formula & method & remark & band offset VBM(first layer) − VBM(second layer) [eV] \\
\hline
In$_{0.8125}$Ga$_{0.1875}$As$_{0.75}$Sb$_{0.25}$/In$_{0.3125}$Al$_{0.6875}$As$_{0.6875}$P$_{0.3125}$ heterojunction, strained to GaAs (001) & ML-HSE06 with spin–orbit coupling & this method failed a lab check & 1.05 \\
GaAs0.6875P0.1875Sb0.125/Al0.25Ga0.75As on Ge(110) & ML-HSE06 with spin–orbit coupling & this method failed a lab check & 0.27 \\